# Machine-learning estimates for possibly hypothetical materials (not calculations)

At the ML-r2SCAN+rVV10 level, CsPaBr4 (space group C2/m) shows an effective mass of electrons of 1.53 m0.
According to ML-r2SCAN meta-GGA, Ba4Y2Ta3Zn2N11 (space group P-1) has an effective mass of electrons of 1.24 m0.
According to ML-r2SCAN meta-GGA, B1 N3 Sr3 (space group P6_3/m) has an effective mass of electrons of 0.33 m0.
According to ML-r2SCAN+rVV10, BiAg2GaSe4 (space group I-42m) has an effective mass of electrons of 0.41 m0.
According to ML-r2SCAN+rVV10, Al1 Br4 Na1 (space group I-4) has an effective mass of electrons of 0.39 m0.
At the ML-r2SCAN meta-GGA level, Al2CoPH2O8 (space group P-1) shows an effective mass of electrons of 21.8 m0.
At the ML-r2SCAN+rVV10 level, AgInHfS4 (space group P4122) shows an effective mass of electrons of 0.31 m0.
According to ML-r2SCAN meta-GGA, In3 Lu1 Nb4 O32 P8 (space group R3m) has an effective mass of electrons of 12.7 m0.
According to ML-r2SCAN+rVV10, As4 K1 N3 O6 (space group P6/mmm) has an effective mass of electrons of 0.71 m0.
At the ML-r2SCAN+rVV10 level, Mg12 S3 Se1 Te8 (space group P4_12_12) shows an effective mass of electrons of 0.265 m0.
At the ML-r2SCAN+rVV10 level, Ac1 Bi2 Rb3 S6 (space group C2/m) shows an effective mass of electrons of 0.59 m0.
According to ML-r2SCAN meta-GGA, B4 O12 Sc3 Y1 (space group P-1) has an effective mass of electrons of 3.4 m0.